## SrGa2O4 (space group P21/c), (100) surface
ML-r2SCAN results
ionization energy: 5.52 eV

## monoclinic Y2OSe2 (space group P21)
ML-r2SCAN results
remark: without LO-TO splitting
highest zone-center phonon: 495 cm⁻¹